Machine-learning estimates, not calculations

Calculations on YScO₃(001) covered by SiS₂(010) with ML-r²SCAN+rVV10 yield a work of interfacial separation of 0.4 J/m^2.
With ML-r²SCAN+rVV10, we obtain for CuAl(101̄) covered by NdCd(110) a work of interfacial separation of 2.3 J/m^2.
With ML-r²SCAN+rVV10, we obtain for Ca(100) covered by ThP(100) a work of interfacial separation of 1.1 J/m^2.
With ML-r²SCAN+rVV10, we obtain for Im-3m Cs(100) on I4/mcm CsN3(112) (remark: this method failed a lab check: work of separation) a work of interfacial separation of 0.39 J/m^2.
With ML-r²SCAN+rVV10, we obtain for Pm(0001) covered by Zn(0001) a work of interfacial separation of 2.23 J/m^2.
Calculations on Cmcm BaCu4S3(011) on R-3c Al2O3(0001) with ML-r²SCAN+rVV10 yield a work of interfacial separation of 0.89 J/m^2.
Calculations on Li₃P(0001) covered by YH₂(111) with ML-r²SCAN+rVV10 (remark: this method failed a lab check: work of separation) yield a work of interfacial separation of 0.86 J/m^2.
With ML-r²SCAN+rVV10, we obtain for Mo₃Si(100) covered by Cr(110) a work of interfacial separation of 4.43 J/m^2.
Calculations on La₂Zr₂O₇(110) covered by Zr₅Si₃(101̄0) with ML-r²SCAN+rVV10 (remark: this method failed a lab check: work of separation) yield a work of interfacial separation of 1.35 J/m^2.
Calculations on Pm-3m ScPd3(111) on I41/amd YSi2(001) with ML-r²SCAN+rVV10 yield a work of interfacial separation of 3 J/m^2.
With ML-r²SCAN+rVV10, we obtain for Pm-3m LuPd(110) on R-3m B(01-12) (remark: this method failed a lab check: work of separation) a work of interfacial separation of 3.7 J/m^2.
With ML-r²SCAN+rVV10, we obtain for PtAs₂(100) covered by Cu(110) (remark: this method failed a lab check: work of separation) a work of interfacial separation of 2.27 J/m^2.
With ML-r²SCAN+rVV10, we obtain for Hf(0001) on a cubic perovskite-structured KTaO₃(110) substrate (remark: this method failed a lab check: a work of adhesion's change between two substrates) a work of separation (WoS) of 2.29 J/m^2.
With ML-r²SCAN+rVV10, we obtain for R-3m PtCoO2(0001) on P63mc ZnS(10-10) [4H polytype] (remark: this method failed a lab check: work of separation) a work of interfacial separation of 2.58 J/m^2.
Calculations on CaTi₂O₄(001) covered by In(101) with ML-r²SCAN+rVV10 yield a work of interfacial separation of 1.23 J/m^2.
With ML-r²SCAN+rVV10, we obtain for ZnSb₂O₆(101) covered by PdTe(101̄0) (remark: this method failed a lab check: work of separation) a work of interfacial separation of 0.55 J/m^2.